Machine-learning estimates, not calculations

When the MoSi2(110)/CuMnAs(001) interface is calculated with ML-estimated r²SCAN+rVV10, the work of interfacial separation is 3.36 J m-2.
When the Co2MnSi(110)/BiAlO3(11-20) interface is calculated with ML-estimated r²SCAN+rVV10 (remark: this method failed a lab check: work of separation), the work of interfacial separation is 1.83 J m-2.
We ran ML-estimated r²SCAN+rVV10 on the Ta(110)/Sc3InN(111) interface and found that its work of interfacial separation is 3.8 J m-2.
When the Ni3Si(111)/CuAl2(110) interface is calculated with ML-estimated r²SCAN+rVV10, the work of interfacial separation is 3.87 J m-2.
When the RbN3(001)/KLaO2(0001) interface is calculated with ML-estimated r²SCAN+rVV10, the work of interfacial separation is 0.3 J m-2.
When a film of Ir(001) on Y-terminated aluminium diboride-type YB2(0001) is calculated with ML-estimated r²SCAN+rVV10 (remark: this method has passed no lab check, and failed one on pairs that react), the work of separation (WoS) is 5.28 J m-2.
When the Ag5SbS4(110)/AgAlTe2(101) interface is calculated with ML-estimated r²SCAN+rVV10, the work of interfacial separation is 0.58 J m-2.
When the NbIr(110)/Ag(111) interface is calculated with ML-estimated r²SCAN+rVV10, the work of interfacial separation is 3 J m-2.
We ran ML-estimated r²SCAN+rVV10 on a film of Ta(110) on anti-CdI2-type Ta2C(01−11) (remark: this method has passed no lab check, and failed one on pairs that react) and found that its work of separation (WoS) is 4.5 J m-2.
We ran ML-estimated r²SCAN+rVV10 on the InBi(001)/Nb2Se3(10-1) interface and found that its work of interfacial separation is 0.4 J m-2.
We ran ML-estimated r²SCAN+rVV10 on Pnma ZrGe(001) on R-3m HgIn(01-12) and found that its work of interfacial separation is 1.47 J m-2.
When the AuZn(110)/Cs(100) interface is calculated with ML-estimated r²SCAN+rVV10, the work of interfacial separation is 1.05 J m-2.
We ran ML-estimated r²SCAN+rVV10 on P-6m2 MoC(10-11) on Pm-3m TbMg(100) and found that its work of interfacial separation is 3.42 J m-2.
We ran ML-estimated r²SCAN+rVV10 on Fm-3m YSe(100) on Fd-3m MgCu2(110) and found that its work of interfacial separation is 1.68 J m-2.
When the Fe3Al2Si4(001)/PtSi(100) interface is calculated with ML-estimated r²SCAN+rVV10, the work of interfacial separation is 3.78 J m-2.
We ran ML-estimated r²SCAN+rVV10 on P42/mnm RuO2(101) on P-6m2 NbN(10-10) and found that its work of interfacial separation is 1.14 J m-2.
When the NbRh3(100)/SrWO4(001) interface is calculated with ML-estimated r²SCAN+rVV10 (remark: this method failed a lab check: work of separation), the work of interfacial separation is 1.81 J m-2.
We ran ML-estimated r²SCAN+rVV10 on the YB12(111)/Te2O5(100) interface (remark: this method failed a lab check: work of separation) and found that its work of interfacial separation is 2.53 J m-2.
We ran ML-estimated r²SCAN+rVV10 on the BaSnO3(100)/KF(100) interface and found that its work of interfacial separation is 0.87 J m-2.
We ran ML-estimated r²SCAN+rVV10 on the CuInS2(101)/Sr2ZnN2(110) interface and found that its work of interfacial separation is 1.39 J m-2.
When P63/mmc Hf(0001) on P4/mmm CuAu(101) is calculated with ML-estimated r²SCAN+rVV10, the work of interfacial separation is 3.91 J m-2.
When the Co2AlSi2(01-11)/NaCl(100) interface is calculated with ML-estimated r²SCAN+rVV10 (remark: this method failed a lab check: work of separation), the work of interfacial separation is 0.32 J m-2.
We ran ML-estimated r²SCAN+rVV10 on Mo(110) on Ni2B(101) (CuAl2 structure) (remark: this method has passed no lab check, and failed one on pairs that react) and found that its work of separation (WoS) is 4.98 J m-2.
We ran ML-estimated r²SCAN+rVV10 on the RbCl(110)/NaInS2(10-14) interface and found that its work of interfacial separation is 0.34 J m-2.
We ran ML-estimated r²SCAN+rVV10 on the Mo3Ge(100)/MnPt(110) interface and found that its work of interfacial separation is 3.67 J m-2.
We ran ML-estimated r²SCAN+rVV10 on the ZrTe(10-11)/K2PdCl4(100) interface (remark: this method failed a lab check: work of separation) and found that its work of interfacial separation is 1.12 J m-2.
When a film of Ba(110) on ZrO2(001) (tetragonal zirconia type) is calculated with ML-estimated r²SCAN+rVV10 (remark: this method failed a lab check: a work of adhesion's change between two substrates), the work of separation (WoS) is 1.28 J m-2.
When a film of Li(110) on Si-terminated W5Si3-type Mo5Si3(110) is calculated with ML-estimated r²SCAN+rVV10 (remark: this method has passed no lab check, and failed one on pairs that react), the work of separation (WoS) is 2.13 J m-2.
We ran ML-estimated r²SCAN+rVV10 on the Ti4O5(100)/NaF(100) interface (remark: this method failed a lab check: work of separation) and found that its work of interfacial separation is 0.71 J m-2.
We ran ML-estimated r²SCAN+rVV10 on the AlB2(0001)/LaBO3(101) interface (remark: this method failed a lab check: work of separation) and found that its work of interfacial separation is 0.84 J m-2.
We ran ML-estimated r²SCAN+rVV10 on P6/mmm MgB2(0001) on Pnma BaH2(001) (remark: this method failed a lab check: work of separation) and found that its work of interfacial separation is 1.67 J m-2.
We ran ML-estimated r²SCAN+rVV10 on the FeP2(010)/InI(010) interface and found that its work of interfacial separation is 0.81 J m-2.